A fitted model's guesses for real and hypothetical materials.

With ML-r²SCAN+rVV10, we obtain for bilayer Pb₂Bi₂Te₅ (remark: this method failed a lab check) a work of separation of 0.31 J m-2.
With ML-r²SCAN+rVV10, we obtain for bilayer VCl₃ (remark: this method failed a lab check) a work of separation of 0.20 J m-2.
With ML-r²SCAN+rVV10, we obtain for bilayer CaSO₃ (remark: this method failed a lab check) a work of separation of 0.30 J m-2.
Calculations on bilayer AsOI with ML-r²SCAN+rVV10 (remark: this method failed a lab check) yield a work of separation of 0.24 J m-2.
With ML-r²SCAN+rVV10, we obtain for bilayer VOsTe₄ (remark: this method failed a lab check) a work of separation of 0.37 J m-2.
Calculations on bilayer MnHS₃ with ML-r²SCAN+rVV10 (remark: this method failed a lab check) yield a work of separation of 0.31 J m-2.
With ML-r²SCAN+rVV10, we obtain for bilayer HfI₂ (remark: this method failed a lab check) a work of separation of 0.26 J m-2.
With ML-r²SCAN+rVV10, we obtain for bilayer RbCTeO₃F₃ (remark: this method failed a lab check) a work of separation of 0.24 J m-2.
Calculations on bilayer CaMgP2S6 with ML-r²SCAN+rVV10 (remark: this method failed a lab check) yield a work of separation of 0.21 J m-2.
Calculations on bilayer Ge2Bi2Se5 with ML-r²SCAN+rVV10 (remark: this method failed a lab check) yield a work of separation of 0.31 J m-2.
With ML-r²SCAN+rVV10, we obtain for bilayer MnSe (remark: this method failed a lab check) a work of separation of 0.35 J m-2.
With ML-r²SCAN+rVV10, we obtain for bilayer NaTaCl₆ (remark: this method failed a lab check) a work of separation of 0.22 J m-2.
With ML-r²SCAN+rVV10, we obtain for bilayer TaCoTe₃ (remark: this method failed a lab check) a work of separation of 0.34 J m-2.
With ML-r²SCAN+rVV10, we obtain for bilayer PtI₄ (remark: this method failed a lab check) a work of separation of 0.27 J m-2.
Calculations on bilayer NbC₄O₄F(H₂O)₂ with ML-r²SCAN+rVV10 (remark: this method failed a lab check) yield a work of separation of 0.36 J m-2.
With ML-r²SCAN+rVV10, we obtain for bilayer TaBiSe₃ (remark: this method failed a lab check) a work of separation of 0.32 J m-2.
Calculations on bilayer Nb₂AgTe₄ with ML-r²SCAN+rVV10 (remark: this method failed a lab check) yield a work of separation of 0.45 J m-2.
With ML-r²SCAN+rVV10, we obtain for bilayer VTe₃ (remark: this method failed a lab check) a work of separation of 0.38 J m-2.
Calculations on bilayer AlFSe₃ with ML-r²SCAN+rVV10 (remark: this method failed a lab check) yield a work of separation of 0.28 J m-2.
With ML-r²SCAN+rVV10, we obtain for bilayer FeO₃La (remark: this method failed a lab check) a work of separation of 0.43 J m-2.
Calculations on bilayer PbAs₂S₄ with ML-r²SCAN+rVV10 (remark: this method failed a lab check) yield a work of separation of 0.30 J m-2.
With ML-r²SCAN+rVV10, we obtain for bilayer FeSe2 (remark: this method failed a lab check) a work of separation of 0.42 J m-2.
Calculations on bilayer NbH₄ with ML-r²SCAN+rVV10 (remark: this method failed a lab check) yield a work of separation of 0.42 J m-2.
Calculations on bilayer TlSiTe₃ with ML-r²SCAN+rVV10 (remark: this method failed a lab check) yield a work of separation of 0.31 J m-2.